Estimates, from a fitted model

ML-estimated high-frequency dielectric constant:
Cs₂Ge₄S₉: 4.44
Mg₄Ti₃O₁₀ [I4/mmm]: 4.06
CuO₃: 6.4
Cl6Fe2Sn: 3.87
Rb₆Li₃Cd₄Cl₁₇: 2.72
CdSn₂F₆: 3.02
CuSb₆S₁.₇₅Te₀.₂₅O₁₆: 4.06
Cs₂PtO₃: 3.82
Y₀.₆Hf₀.₄O₁.₉: 4.00
Sn₂H₆Se: 4.48
Tm2WS6: 7.1
CsBr₀.₈₈F₀.₁₂: 2.70
ClBr: 4.34
RbGd₄Cr₂FeO₁₄: 4.30
In0.21Ga0.79N: 5.3
As₀.₉₆V₀.₀₄F₅: 1.82
Ge₂Sb₂S₄Se: 11.3
TlAlS₂: 6.0
RbGe₂N₃: 4.45
BaLaScO₄: 4.21
In2Ca2O5: 3.70
KGa₅Te₈: 7.8
Cs3YO3 [P213]: 3.28
SrRbSe₃ [P2₁/c]: 4.98